Machine-learning estimates, not calculations

HfZrO4 (Pc), beryllium substituting for hafnium paired with magnesium substituting for hafnium, an ordered alloy by estimated HSE06 -> fixed-charge binding energy for Be_Hf(0) + Mg_Hf(-1) → Be_Hf–Mg_Hf(-1) 1.57 eV
tetragonal SrTiO3, Fe_Ti-In_Sr pair by ML-estimated HSE06 -> energy lowering upon pairing, Fe_Ti(+1) + In_Sr(+1) → Fe_Ti–In_Sr(+2) 0 eV
wurtzite AlN, single Fe atom replacing Al with Fe occupying one Al site as its nearest neighbour by surrogate HSE06 -> binding energy (attraction positive) for Fe_Al(0) + Fe_Al(0) → Fe_Al–Fe_Al(0) 0.2 eV
zinc-blende GaAs, -3 state of Fe_Ga–V_Ga pair by ML-predicted HSE06 -> diffusion barrier 1.99 eV
β-Ga2O3, W_i(+4) by ML-r2SCAN -> activation energy for migration 1.42 eV
rutile TiO2, P_Ti substitutional defect as a nearest neighbour of one S atom in place of a host O atom by estimated HSE06 -> binding energy (positive if they attract) (P_Ti(+1) + S_O(+6) + h⁺ → P_Ti–S_O(+8)) 0.66 eV
quartz-type GeO2, -2 state of C_i by surrogate HSE06 -> migration barrier 2.01 eV
cubic In2O3, single Cu atom replacing In with N on the O sublattice as its nearest neighbour by estimated HSE06 -> binding energy (positive if they attract) (Cu_In(0) + N_O(+3) → Cu_In–N_O(+3)) 3.45 eV
3C-GaP, Cd on Ga's site next to Mn on Ga's site by ML-estimated HSE06 (remark: shallow levels aren't counted) -> 0/-1 ionization level above the VBM 0.07 eV
BAs, interstitially diffusing Si in the +4 charge state, zinc-blende by ML-HSE06 -> long-range migration barrier 2.65 eV
wurtzite GaN (P63mc), Ge replacing a Ga atom next to Mn in place of one Ga atom by ML-HSE06 (remark: shallow levels aren't counted) -> transition level above valence band (+2/+1) 0.41 eV
crystalline InGaZnO4, with Ga and Zn ordered in rows, Ti(i)^+3 by ML-predicted r2SCAN -> migration energy 1.38 eV
h-BN (P63/mmc), nitrogen vacancy beside substitutional hafnium on the boron sublattice by ML-estimated HSE06 -> fixed-charge binding energy (q = +2) 1.15 eV
θ-Al2O3, single Co interstitial and Ti at a site normally held by Al side by side by estimated HSE06 -> complex binding energy, Ti_Al(0) + Co_i(+1) → Ti_Al–Co_i(+1) 0.3 eV
3C-SiC, S on the C site beside K at a Si site by ML-HSE06 -> fixed-charge binding energy (q = -1) 3.01 eV
zinc-blende CdTe, C_i, q = 0 by surrogate r2SCAN -> kinetic barrier to long-range diffusion 0.67 eV